Q: What does ML-r2SCAN with HSE06 band edges give for the interface between Yb₃Ge₅ and Si (111), with interfacial Sb (remark: this method failed a lab check)?
A: The barrier height ΦBn is 0.21 eV.

Task: estimate the ML-r2SCAN meta-GGA result for NiPdAs₂ (10-11) [P-3m1].
Answer: vacuum work function 4.85 eV

Q: What does ML-HSE06 hybrid DFT give for NiSb₂S₄ (100) [P4₂/mbc] (from the bulk band edges)?
A: The ionization energy is 6.21 eV.

Q: What does ML-r2SCAN meta-GGA give for Y₃Ir₄Ga₇ (20-1) [C2/m]?
A: The vacuum work function is 3.94 eV.

Q: What does ML-r2SCAN+U give for Zn₃Ag₂Mo₅O₂₀ [P1]?
A: The estimated electronic band gap is 0.63 eV.

Task: estimate the ML-r2SCAN meta-GGA result for Pd₇Sb₂F₂₀ [Imm2].
Answer: ε∞ 3.68

Task: estimate the ML-r2SCAN+rVV10 result for glassy Ta₂O₅-Bi₂O₃-Lu₂O₃ (29 mol% Bi₂O₃ and 15 mol% Lu₂O₃, balance Ta₂O₅) (remark: a learned potential made the glass).
Answer: formation energy -2.76 eV per atom

Task: estimate the ML-r2SCAN+rVV10 result for 1L-SnO supported on Re (0001).
Answer: rigid work of separation 1.65 J/m^2

Q: What does ML-r2SCAN meta-GGA give for CrNi2Ir [P4/mmm]?
A: The bare plasma frequency ωpl is 5.37 eV.

Task: estimate the ML-r2SCAN meta-GGA result for V3Ca on amorphous Al2O3 with 4.5 O/nm² between them (remark: a learned potential made the glass).
Answer: unrelaxed work of adhesion 2.36 J/m^2

Task: estimate the ML-r2SCAN meta-GGA result for a crystalline Ir₃CaN₄ gate electrode on amorphous HfO₂ (remark: a learned potential made the glass; this method failed a lab check).
Answer: effective work function (EWF) 4.11 eV

Q: What does ML-r2SCAN meta-GGA give for a dilute Ca impurity in Mo [Im-3m]?
A: The solution energy referenced to the solute's elemental chemical potential is 2.86 eV.

Task: estimate the ML-r2SCAN meta-GGA result for Cs₂K₂GeO₄ [P-1].
Answer: average electron effective mass 0.42 m_e

Task: estimate the ML-r2SCAN+rVV10 result for C₁₀H₂F₄ [P2₁/c].
Answer: estimated electronic band gap 2.92 eV

Task: estimate the ML-HSE06 + SOC result for the Ge₀.₈₇₅Sn₀.₁₂₅/Si₀.₅Ge₀.₅ heterojunction, strained to Ge (001) (remark: this method failed a lab check).
Answer: VBO (first layer − the second layer) 0.55 eV

Task: estimate the ML-r2SCAN meta-GGA result for AlCdNi5Rh [I4mm].
Answer: elastic shear modulus 76 GPa

Task: estimate the ML-r2SCAN meta-GGA result for YTi₄V₃GaNi₆ [P-62m].
Answer: ρ(300 K) 135 μΩ·cm

Q: What does ML-HSE06 hybrid DFT give for Na_{S} in NaCd₂AuS₄ [Cmmm] (remark: further charges may be stable)?
A: The transition level ε(+/0) measured from the VBM is 0.83 eV.

Q: What does ML-r2SCAN+rVV10 give for PdTeSe (2L) (remark: this method failed a lab check)?
A: The work of separation is 0.597 J/m^2.

Q: What does ML-r2SCAN meta-GGA give for Ba₃Sr₂In₃Mo₃Ir₉ [Pm]?
A: The bulk elastic modulus is 93 GPa.

Q: What does ML-r2SCAN+rVV10 give for amorphous Si82Mo18 oxynitride with 59% N (remark: a learned potential made the glass)?
A: The Young modulus is 164 GPa.

Q: What does ML-r2SCAN meta-GGA give for Rb₂AgF₃ [C2/c] (remark: without LO-TO splitting)?
A: The top zone-centre optical mode is 363 cm⁻¹.

Q: What does ML-r2SCAN+rVV10 give for the cubic La (100)/tetragonal CuAlTe₂ (110) interface (remark: this method failed a lab check)?
A: The work of separation is 1.80 J/m^2.

Q: What does ML-r2SCAN meta-GGA give for Mg₂ZrSc₂N₅ [P2₁/m]?
A: The elastic shear modulus is 115 GPa.